{"formula": "orthorhombic ordered KGeTa0.5Nb0.5O5", "sg": "Pna21, no. 33", "case": "(100) facet", "xc": "ML-r²SCAN", "ionization energy [eV]": 5.9}
{"formula": "MnAlCrO4 spinel", "sg": "Imma, no. 74", "case": "(011) facet", "xc": "ML-r²SCAN", "ionization energy [eV]": 3.9}
{"formula": "monoclinic KAl5Te8", "sg": "P2, no. 3", "case": "(10-1) facet", "xc": "ML-r²SCAN+rVV10", "ionization energy [eV]": 5.2}
{"formula": "triclinic Cu3NbO4", "sg": "P1, no. 1", "case": "(001) facet", "xc": "ML-r²SCAN", "ionization energy [eV]": 5.2}
{"formula": "Li4HgAs2", "sg": "R-3m", "case": "(10-17) surface", "xc": "ML-r²SCAN", "ionization energy [eV]": 3.9}
{"formula": "tetragonal NpWO6", "sg": "I4/m, no. 87", "case": "(231) facet", "xc": "ML-r²SCAN+U+rVV10", "ionization energy [eV]": 7.8}
{"formula": "Be4AlSbSe4", "sg": "Cmc21", "case": "(110) surface", "xc": "ML-r²SCAN", "ionization energy [eV]": 5.6}
{"formula": "monoclinic Sr3Mo2O9", "sg": "C2/c, no. 15", "case": "(011) facet", "xc": "ML-r²SCAN", "ionization energy [eV]": 6.5}